Machine-learning estimates, not calculations

| formula | space group | case | method | remark | result |
|---|---|---|---|---|---|
| alpha-quartz silica | - | B-on-Si substitution paired with a Cu interstitial | ML-estimated HSE06 | shallow levels aren't counted | (0/+) defect level above the top of the valence band 2.74 eV |
| monoclinic hafnium oxide | - | Co interstitial paired with a Li interstitial | ML-HSE06 | shallow levels aren't counted | (2−/0) defect level above the top of the valence band 5.57 eV |
| 4H-silicon carbide | - | Mg-on-Si substitution paired with a vanadium-on-C substitution | ML-estimated HSE06 | shallow levels aren't counted | (−/0) defect level above the top of the valence band 1.41 eV |
| IGZO (InGaZnO4) | #10 | Al-on-In substitution paired with an Y-on-In substitution, alloy in an ordered configuration | ML-HSE06 | shallow levels aren't counted | (0/+) defect level above the top of the valence band 0.17 eV |